# Neural-network predictions for real and hypothetical materials (not calculations)

* CdSiN$_2$ (I$\bar{4}$2d): ML-r²SCAN static ε$_r$ 10.9
* Mg$_6$GaB$_2$N$_7$ (Pc): ML-r²SCAN static ε$_r$ 8.9
* Ra$_2$La$_2$MgTi$_3$O$_{12}$ (P1): ML-r²SCAN static ε$_r$ 82
* Fr$_3$Cs$_3$Sb$_2$ (Ama2): ML-r2SCAN and r2SCAN+rVV10 static ε$_r$ 13.3
* ZnNiSnO(PO4)2 (Pnma): ML-r2SCAN+U and HSE06 static ε$_r$ 8.0
* MgGa$_2$SnN$_4$ (P1): ML-r2SCANh static ε$_r$ 9.5
* gadolinium orthoferrite perovskite: ML-r2SCAN+U, with HSE06's ε∞ static ε$_r$ 25.5
* NaGaGeO$_4$ (R3): ML-HSE static ε$_r$ 6.14